Surrogate-model predictions (not calculations).

When CaSe2O6F2 in Imm2 is calculated with ML-DFT (r2SCAN), the r2SCAN gap without the coupling is 4.29 eV. We ran ML-DFT (r2SCAN) on C11H6Br2FAs in P-1, #2 and found that its r2SCAN gap without the coupling is 3.01 eV. When C8H6N4OS in P-1 is calculated with ML-DFT (r2SCAN), the r2SCAN gap without the coupling is 2.78 eV. When Cd1 Ce1 F6 in C2/m, #12 is calculated with ML-DFT (r2SCAN), the r2SCAN gap without the coupling is 2.88 eV. We ran ML-DFT (r2SCAN) on F4 K2 O2 Ru1 in C2/m, #12 and found that its r2SCAN gap without the coupling is 1.54 eV. We ran ML-DFT (r2SCAN) on Ge1 Nb2 Te4 in P21/c, #14 and found that its r2SCAN gap without the coupling is 0.14 eV. When ordered Ag3Ta0.5Nb0.5Se4 in F-43m, #216 is calculated with ML-DFT (r2SCAN), the r2SCAN gap without the coupling is 1.59 eV. When Ag2GeF6 in C2/c is calculated with ML-DFT (r2SCAN), the r2SCAN gap without the coupling is 2.10 eV. When As1 H3 O3 in Pna21, #33 is calculated with ML-DFT (r2SCAN), the r2SCAN gap without the coupling is 5.39 eV. We ran ML-DFT (r2SCAN) on B1 Li1 Se2 in Pna21, #33 and found that its r2SCAN gap without the coupling is 3.19 eV. We ran ML-DFT (r2SCAN) on ordered Cs0.5Na0.5AgTe0.5S4.5 in P-4, #81 and found that its r2SCAN gap without the coupling is 1.55 eV. When Fr1 Na1 O2 in Cmcm, #63 is calculated with ML-DFT (r2SCAN), the r2SCAN gap without the coupling is 2.15 eV. We ran ML-DFT (r2SCAN) on Sc3TaSn2S2O15 in P-3 and found that its r2SCAN gap without the coupling is 3.26 eV. When Ba4 H1 I1 Sb2 in R-3m, #166 is calculated with ML-DFT (r2SCAN), the r2SCAN gap without the coupling is 1.27 eV. When Be4 Li1 P3 in R-3m, #166 is calculated with ML-DFT (r2SCAN), the r2SCAN gap without the coupling is 1.04 eV. When Ba1 Be1 O5 Te1 in C2/c, #15 is calculated with ML-DFT (r2SCAN), the r2SCAN gap without the coupling is 3.04 eV. When Ga3 H14 Li2 N1 in Pnma, #62 is calculated with ML-DFT (r2SCAN), the r2SCAN gap without the coupling is 4.97 eV. We ran ML-DFT (r2SCAN) on As1 Ba1 Ca1 F1 in P4/nmm, #129 and found that its r2SCAN gap without the coupling is 1.91 eV. We ran ML-DFT (r2SCAN) on O4 Ra1 W1 in Pnma, #62 and found that its r2SCAN gap without the coupling is 4.36 eV. We ran ML-DFT (r2SCAN) on Cr1 P2 S6 Zn1 in P21, #4 and found that its r2SCAN gap without the coupling is 0.96 eV. We ran ML-DFT (r2SCAN) on ordered Ba0.25Sr0.75TiO3 in P4/mmm, #123 and found that its r2SCAN gap without the coupling is 2.22 eV. We ran ML-DFT (r2SCAN) on B2 Se3 in P-3m1, #164 and found that its r2SCAN gap without the coupling is 0.89 eV. We ran ML-DFT (r2SCAN) on Cl6 Hf1 Na2 in R-3, #148 and found that its r2SCAN gap without the coupling is 4.65 eV. When BaGdMgTaO6 in F-43m is calculated with ML-DFT (r2SCAN), the r2SCAN gap without the coupling is 4.05 eV.